Calculated results with some random noise added

monoclinic hafnium(IV) oxide in P2$_{1}$/c, No. 14, substitutional F on the O site complexed with an O vacancy defect | approximate HSE06 | binding energy (positive if they attract) (F_O(+1) + v_O(0) → F_O–v_O(+1)) -0.11 eV
monoclinic zirconium(IV) oxide, substitutional N on the O site complexed with an interstitial F atom | approximate HSE06 (remark: N_O–F_i(+6) can rearrange into a lower defect; the host may rearrange around N_O–F_i(+6); N_O–F_i(+6) may not be converged; N_O–F_i(+4) can rearrange into a lower defect; the host may rearrange around N_O–F_i(+4); N_O–F_i can rearrange into a lower defect) | transition level above valence band (+6/+4) 0 eV
wurtzite gallium mononitride in P6$_{3}$mc, No. 186, substitutional In on the Ga site complexed with substitutional Sc on the Ga site | approximate HSE06 | binding energy (positive if they attract) (In_Ga(0) + Sc_Ga(0) → In_Ga–Sc_Ga(0)) 0.37 eV